These calculated values have been blurred a little, so none is exact.

We consider Ga in place of Ge or Si at the interface of Si0.75Ge0.25 on Si(110) (0.6×10¹⁴ per cm²) (remark: the alloy is an ordered stand-in), for which the approximate r²SCAN segregation energy (from the interior of Si0.75Ge0.25) is about -0.02 eV.
For a system consisting of the fluorine interstitial at the interface between In0.5Al0.5P and the In0.5Ga0.5P(001) substrate (sheet concentration of 1.55×10¹⁴ atoms/cm²), the approximate HSE partition energy (inside In0.5Al0.5P less inside In0.5Ga0.5P) is about -0.5 eV.
Within approximate HSE, the binding energy (positive if they attract) (B_Si(-1) + Sn_Si(-1) + e⁻ → B_Si–Sn_Si(-3)) for the tin–boron complex (Sn_Si–B_Si) in alpha-quartz silicon(IV) oxide (remark: the host may rearrange around B_Si–Sn_Si(-3); B_Si–Sn_Si(-3) may not be converged) comes to 0.8 eV.
Modelling the hydrogen–fluorine complex (H_i–F_i) in α-quartz silicon(IV) oxide with approximate r²SCAN, one finds that the transition level above valence band (0/-2) is about 5.71 eV.
This section concerns the AlGaSb (Al fraction 0.4375)/AlGaSb (Al fraction 0.0625) heterojunction, pseudomorphic on Al0.0625Ga0.9375Sb(001), whose electron barrier from the first layer into the second in approximate HSE06 with spin–orbit coupling is about -0.52 eV.
[approximate r2SCAN+rVV10 with HSE06 band edges] The electron barrier from the lower sheet into the upper for monolayer WSTe stacked on monolayer MoSe2 is about 0.7 eV.
Approximate r2SCAN+rVV10 with HSE06 band edges | monolayer MoTe2 stacked on monolayer BiTeI (remark: unreliable, as it has next to no gap; this method failed a lab check: barrier for holes) | hole barrier from the lower sheet into the upper | -1.05 eV
Entry for Ni_i diffusion in lanthanum sesquioxide (La2O3) (P-3m1, no. 164, hexagonal, +2 charge state, unpaired electrons: 2) (remark: The lowest form's or the saddle's largest moves, in the smaller cell and then in HSE06, add up to over 0.8 Å, so HSE06's value is less sure): approximate HSE migration barrier (within the (0 0 1) plane) = 0.83 eV.
The approximate r²SCAN lowest energy found relative to the nearest pair (charge 0, 4.34 Å apart) for the yttrium–fluorine complex (Y_Hf–F_O) in ferroelectric orthorhombic hafnium(IV) oxide is 0.16 eV.
Turning to monolayer PtSeS stacked on monolayer PtSe2 (remark: this method failed a lab check: barrier for holes), the approximate r2SCAN+rVV10 with HSE06 band edges hole barrier from the lower sheet into the upper amounts to about 0.6 eV.
In the case of the silicon–carbon complex (Si_Ga–C_Ga) in gallium mononitride (GaN), the binding energy (positive if they attract) (between neutral defects) from approximate HSE is about 0.6 eV.
Checked the approximate HSE migration barrier (in all three dimensions) for Cr_i diffusion in scandium sesquioxide (Sc2O3) (Ia-3, no. 206, bixbyite, +3 charge state, unpaired electrons: 3) (remark: r2SCAN's barrier changed by -0.40 eV from the smaller supercell to the larger, so it may not be converged in the cell's size) and got about 2.34 eV.
